Formula & Symmetry & Case & Method & Result \\
\hline
TiZr$_3$C$_4$ & No. 166 & - & ML-r²SCAN & Drude plasma frequency calculated with r2SCAN 3.28 eV \\
Fm-3m GeTe(100) on Pm-3m TlCl(110), fit 3 & - & - & ML-r2SCAN+rVV10 with HSE06 band edges & valence band offset (GeTe relative to TlCl) 1.99 eV \\
Al$_3$YC$_3$ & No. 186 & - & ML-r²SCAN & K$_0$ 164 GPa \\
Pb$_3$CaO$_4$ & No. 190 & neutral vacancy on the O sublattice ($\mathrm{V_{O}}$), O-rich chemical potentials & ML-r2SCAN+rVV10 & formation enthalpy 3.57 eV \\